Approximate values from a learned model for materials that may not exist (not calculations).

a-Te-Ge-Si (17 at.% Ge and 15 at.% Si, balance Te) was studied in ML-HSE (remark: a learned potential made the glass), where its predicted bandgap without tail states equals 1.41 eV. WZn2CuO6 (P1) was studied in ML-HSE, where its electronic part of the relative permittivity (ε_el) equals 4.59. the Sr0.5Ca0.5Zr0.75Ti0.25O3/BaxSr1−xTiO3 (x = 0.5) heterojunction grown on PbZr0.25Ti0.75O3(001) was studied in an ML model of a dielectric-dependent hybrid + SOC (remark: this method failed a lab check), where its conduction band offset (Ba0.5Sr0.5TiO3 relative to Sr0.5Ca0.5Zr0.75Ti0.25O3) equals -0.95 eV. A (010) slab of wurtzite-stannite ZnAg2GeS4 was studied in ML-r²SCAN, where its E_vac − E_VBM equals 5.55 eV.